# Approximate values from a learned model for materials that may not exist (not first-principles results)

Within ML-DD-RSH-CAM, Pb on Sn's site in Pb2SnO6 in C2/m (remark: further charges may be stable) is found to have an acceptor ionization energy (0/-1) of 2.6 eV. Mn vacancy in MgZnMnSiO6 in Cmce was studied in ML-r2SCAN with HSE06 band edges (remark: further charges may be stable), where its acceptor ionization energy (0/-1) equals 1.6 eV. Ga on Ge's site in Ge2TeSe in Pm was studied in ML-HSE06 hybrid DFT (remark: further charges may be stable), where its acceptor ionization energy (0/-1) equals 0.0 eV. Within ML-r2SCAN with HSE06 band edges, N on the Ga site (N<sub>Ga</sub>) in YGa<sub>7</sub>N<sub>8</sub> in Cm, no. 8 (remark: further charges may be stable) is found to have an acceptor ionization energy (0/-1) of 2.2 eV. N on S's site in BaS in Fm-3m was studied in ML-DD-RSH-CAM (remark: further charges may be stable), where its acceptor ionization energy (0/-1) equals 2.8 eV. Rb incorporated on the Ba sublattice (Rb<sub>Ba</sub>) in monoclinic BaSi<sub>2</sub>O<sub>5</sub> was studied in ML-r2SCAN with HSE06 band edges (remark: further charges may be stable), where its acceptor ionization energy (0/-1) equals 1.7 eV. Within ML-r2SCAN+rVV10 with HSE06 band edges, O incorporated on the Te sublattice (O<sub>Te</sub>) in SiAsTe<sub>3</sub> in R-3, no. 148 (remark: further charges may be stable) is found to have an acceptor ionization energy (0/-1) of 0.7 eV. Within ML-r2SCAN with HSE06 band edges, Si on Te's site in Gd2MgTeO6 in C2/m (remark: further charges may be stable) is found to have an acceptor ionization energy (0/-1) of 2.6 eV.